Estimates, from a fitted model

# ML-estimated lattice constant c [ångströms]; ML-estimated Debye temperature [K]; ML-estimated Young's modulus [GPa]; ML-estimated melting temperature T_m [kelvin]; ML-estimated compression modulus [gigapascals]
HoTeAs (P4/nmm, tetragonal) 8.2 260 110 1820 75
LiSmS2 (R-3m) 18.1 310 73 1728 49.0
BaRb₄P₆O₁₈ (P31c, trigonal) 9.1 320 49 1068 33.9
SmCuSb (P6₃mc, hexagonal) 7.8 290 110 1654 72
Li₃GdSb₂ (P3̄m1, trigonal) 7.1 280 76 1427 43.0
Ta₀.₇₈Gd₀.₂₂As (I4₁md, tetragonal) 14.0 330 190 2202 152
SrNd2CoO5 (I4/mcm) 9.0 380 150 2090 128
CoRu2O4 (P42/mbc) 7.8 410 150 1650 196
Ba₀.₉₂Sr₀.₀₈YFeCuO₄.₉₅ (P4mm, tetragonal) 8.1 410 160 1770 108
LaOAsSe₂ (P4/nmm, tetragonal) 12.0 220 67 1194 56
TeCl4O (I4) 6.7 150 17 324 10.4
Ba₂CaSi₄Fe₂O₁₄ (I4̄2m, tetragonal) 9.3 460 110 1641 96
SrNi2Sb2 (P-3m1) 8.2 230 70 1408 62
KTlGe₄N₄ (I4₁/a, tetragonal) 11.4 300 80 1031 55
Sr₃CeRu₂O₉ (P6₃/mmc, hexagonal) 13.3 380 130 1848 134
Ge₂Rh₂S (I4/mmm, tetragonal) 10.8 340 170 1333 139
MgKZr₂F₁₁ (I4/m, tetragonal) 9.0 360 69 1084 43.6
ZnTe₂Pd₂S₂ (R3̄m, rhombohedral) 15.4 210 55 1027 59
Ba₀.₈₁Sr₁.₁₉ZnWO₆ (I4/m, tetragonal) 7.7 360 140 1881 134
Ba0.2Sr1.8ZnWO6 (I4/m) 7.6 360 140 1922 140
Li3TmAs2 (P-3m1) 6.6 360 100 1621 53
NaSbO2 (R-3m) 9.2 280 51 969 36.0
Y₃Co₂₉Ag₁₀As₄ (P4/nmm, tetragonal) 6.6 320 160 1376 141
MgSnH₁₂O₆F₆ (R3̄, rhombohedral) 12.4 360 35 515 21.8
Ba4P2S (I-42d) 13.1 200 49 1612 36.5
Ca2Ge6Rh7 (P-421m) 4.76 330 160 1579 144
Hf₄CaBi₂ (I4/mcm, tetragonal) 7.0 190 100 1863 85
Bi₂.₁₉Mn₀.₃₈Pb₀.₃₈₇Sb₀.₀₄₃Te₄ (R3̄m, rhombohedral) 44.1 160 49 881 36.1
DyPd₄As₂ (P4₂/mnm, tetragonal) 4.79 240 100 1423 132
Li2Ti3Nd2O10 (I4/mmm) 18.3 540 190 1818 137
YZrPd2Sb2 (I-42d) 9.4 280 120 1656 107
CeRh3C2 (P6/mmm) 4.65 370 190 1814 199